Values estimated by a neural network for known or invented materials:

- triclinic ReAs2O7 (space group No. 2): ML-r²SCAN m*_DOS,h 8.0 m_0
- monoclinic Rb3La2YO6 (space group No. 12): ML-r²SCAN m*_DOS,h 6.9 m_0
- C8H2Br4S2 (space group P-1): ML-r2SCAN+rVV10 m*_DOS,h 4.4 m_0
- CaSbF5 (space group Pbcm): ML-r²SCAN m*_DOS,h 5.6 m_0
- cubic K2PbNiF6 (space group No. 215): ML-r2SCAN+U m*_DOS,h 2.86 m_0
- triclinic La2Y2Sc3Sb3Se15 (space group No. 1): ML-r²SCAN m*_DOS,h 1.51 m_0
- C6H4F2N2O (space group C2/c): ML-r2SCAN+rVV10 m*_DOS,h 7.8 m_0
- triclinic C32H28Cl2CuN4 (space group No. 2): ML-r2SCAN+rVV10 m*_DOS,h 9.7 m_0
- triclinic HoMoO4Br (space group No. 2): ML-r²SCAN m*_DOS,h 3.67 m_0
- triclinic Cs3Ni2Br4F3 (space group No. 2): ML-r2SCAN+rVV10 m*_DOS,h 6.2 m_0
- monoclinic ordered Mg0.5Zn0.5S (space group No. 14): ML-r2SCAN+rVV10 m*_DOS,h 2.18 m_0
- monoclinic BaLa2Ga2O7 (space group No. 5): ML-r²SCAN m*_DOS,h 5.1 m_0
- tetragonal Pb2MoO4S2 (space group No. 130): ML-r2SCAN+rVV10 m*_DOS,h 2.86 m_0
- tetragonal SiYMo2O8 (space group No. 82): ML-r2SCAN+U m*_DOS,h 9.6 m_0
- orthorhombic NaCoPaSe4 (space group No. 74): ML-r²SCAN m*_DOS,h 4.1 m_0
- orthorhombic C7H7GaF3KO (space group No. 29): ML-r2SCAN+rVV10 m*_DOS,h 9.8 m_0
- monoclinic RbKCuBr4 (space group No. 11): ML-r2SCAN+rVV10 m*_DOS,h 3.65 m_0
- CuSi5O8 (space group P-42m): ML-r²SCAN m*_DOS,h 6.7 m_0
- monoclinic CoCrCl6 (space group No. 5): ML-r2SCAN+U+rVV10 m*_DOS,h 4.5 m_0
- cubic TlGa15N16 (space group No. 229): ML-r²SCAN m*_DOS,h 3.28 m_0
- orthorhombic CaMn2O4 (space group No. 20): ML-r2SCAN+U m*_DOS,h 7.4 m_0
- Cs2Ni2USe6 (space group C2/m): ML-r2SCAN+rVV10 m*_DOS,h 4.0 m_0
- monoclinic NiSc2SbO6 (space group No. 12): ML-r2SCAN+U m*_DOS,h 7.3 m_0
- V2SiSe4W2 (space group P3m1): ML-r2SCAN+rVV10 m*_DOS,h 2.79 m_0